Calculated results with some random noise added

Formula, Case, Theory, Transition level above valence band (+1/-1) [eV]
rutile GeO2, missing oxygen atom beside gallium in place of one germanium atom, approximate HSE06, 3